Values estimated by a neural network for possibly hypothetical materials:

ML-DD-RSH-CAM run on NaPbB5O9 [P2_1/c, #14], point defect N_O (remark: further charges may be stable) finished: transition level above valence band (+1/0) = 1.98 eV
ML-r²SCAN+U run on Sr3CaSc12Cr16O48 [Fddd] finished: plasma frequency = 0.49 eV
ML-HSE06 + SOC run on interface of In0.4375Ga0.5625As with Si0.71875Ge0.28125, coherently strained to (001)-oriented Si (remark: this method failed a lab check) finished: electron barrier from the first layer into the second = 0.01 eV
ML-r²SCAN+rVV10 with HSE06 band edges run on P63/mcm Zr5Ge3(0001) on F-43m BeSe(110) (remark: this method failed a lab check) finished: electron barrier = 0.99 eV
ML-r²SCAN0 run on Ca26InO27 [Fm-3m, #225] finished: estimated band gap = 1.80 eV
ML-r²SCAN with hybrid band edges run on Hf2Lu2O7/Ge (remark: a learned potential made the glass; this method failed a lab check) finished: electron barrier = 2.85 eV
ML-r2SCAN run on Ba2La3Ti3O12F [P6_3/m, #176], temp. 300 K finished: isotopically pure lattice thermal conductivity = 2.47 W/(m K)
ML-r²SCAN+rVV10 run on Si28Zr4.4Ba4O53.5N10.2 glass (remark: a learned potential made the glass) finished: density = 3.18 g/cm³
ML-r²SCAN+rVV10 run on Al (111)/MoSi2N4 monolayer finished: unrelaxed work of separation = 0.32 J/m²
ML-r2SCAN run on TaNi5Pb2 [R3m, #160] finished: plasma frequency = 2.77 eV
an ML model of a dielectric-dependent hybrid + SOC run on interface of Ba0.5Sr0.5TiO3 with NaTaO3, coherently strained to (001)-oriented PrScO3 (remark: this method failed a lab check) finished: electron barrier from the first layer into the second = 0.37 eV
an ML model of a learned potential run on amorphous Ti56Sr32Sb12 oxide finished: density = 4.39 g/cm³